Surrogate-model predictions

With ML-r²SCAN+rVV10, we obtain for the K(100)/La4Ti3O12(10-14) interface (remark: this method failed a lab check: work of separation) a work of separation of 0.7 J/m².